A fitted model's guesses (not calculations):

At the ML-r2SCAN meta-GGA level, the dilute limit of Ga doping in aluminum (P4132, cubic) shows a heat of solution from its element of 0.27 eV. At the ML-r2SCAN+rVV10 level, amorphous As50Sn12Sb5Te33 (remark: a learned potential made the glass) shows a density of 5.54 g/cm³. At the ML-r2SCAN+rVV10 with HSE06 band edges level, Immm Ti3B4(001) on Pbca HfO2(010) (remark: this method failed a lab check) shows an electron barrier of 1.38 eV. According to ML-r2SCAN meta-GGA, BaLaB5O10 (P21/c, monoclinic) (remark: without LO-TO splitting) has a top optical phonon of 1445 cm-1. At the ML-r2SCAN meta-GGA level, the (100) Ti2Cs3 surface (Pnma, orthorhombic) shows a work function of 1.94 eV. According to ML-r2SCAN meta-GGA, Al3Pd7Sr2 (P2/m, monoclinic) has a plasma frequency of 4.20 eV. At the ML-r2SCAN meta-GGA level, argyrodite-type TaAg7S6 (Pc, monoclinic) shows an electronic permittivity by r2SCAN of 7.89. According to ML-HSE06 hybrid DFT, GeGdMoO6 (P42nm, tetragonal) has a predicted band gap of 2.25 eV. At the ML-r2SCAN meta-GGA level, BaZr4Nb6O24 (R-3, rhombohedral) (temperature: 300) shows a mean lattice thermal conductivity with one isotope of each element at 300 K by the Boltzmann equation in r2SCAN of 1.53 W/(m K). According to ML-r2SCAN+rVV10 with HSE06 band edges, a NbS2 contact to single-layer MoSSe (Se side down) (remark: this method failed a lab check) has an electron barrier of 1.84 eV. According to ML-r2SCAN meta-GGA, Os2FrO6 (Fd-3m, cubic) has an energy of formation of -1.31 eV/atom. According to ML-r2SCAN meta-GGA, the (021) Hf5Si4 surface (Pnma, orthorhombic) has a work function of 3.97 eV. According to ML-r2SCAN with HSE06's shift, amorphous Ge40Sb11Se49 (remark: a learned potential made the glass; this method failed a lab check) has a predicted Tauc gap of 0.81 eV. At the ML-r2SCAN+U level, AcRb2F5 (Cmcm, orthorhombic) shows a bulk modulus of 31.5 GPa. At the ML-r2SCAN meta-GGA level, Al4SmC3N (P21/m, monoclinic) shows a mean electron mass of 0.44 m_e. At the ML model of a dielectric-dependent hybrid + SOC level, BiScO3/SrHfO3 grown on GdScO3(001) (remark: this method failed a lab check) shows a hole barrier from the first layer into the second of 1.29 eV. At the ML-r2SCAN meta-GGA level, La6RhPt2 (P21/c) shows a shear modulus of 13.0 GPa. According to ML-HSE06 hybrid DFT, the (1-11) V3Pb2O9 surface (P1, triclinic) (from the bulk band edges) has an ionization energy of 6.94 eV. At the ML-r2SCAN meta-GGA level, KRbH2PdF8 (P21/c) shows a bulk modulus of 20.1 GPa. According to ML-r2SCAN meta-GGA, ZnMg2P2 (P3m1, trigonal) (at T = 300 K) has an isotopically pure lattice thermal conductivity of 2.25 W/(m K). According to ML-r2SCAN meta-GGA, Sn in Ru at 400 K has a free energy of segregation to grain boundaries of -0.71 eV. According to ML-r2SCAN meta-GGA, Zn5LiN4 (R-3m, rhombohedral) has a bulk modulus of 125 GPa. At the ML-r2SCAN+U level, Fe2Be2SrP4S16 (I4/m, tetragonal) shows a hole mass of 4.0 m_e. At the ML-HSE06 + SOC level, Al0.25Ga0.75As0.375P0.625/Zn0.3125Mg0.6875S0.625Se0.375 grown on Al0.5Ga0.5P(001) (remark: this method failed a lab check) shows a hole barrier from the first layer into the second of 1.46 eV.